# Predictions of a model fitted to DFT for real and hypothetical materials (not calculations)

When Rb2KBiCl6 (space group Fm-3m) is calculated with ML-r²SCAN+rVV10 shifted to the HSE06 gap, the Abbe number is 25.0.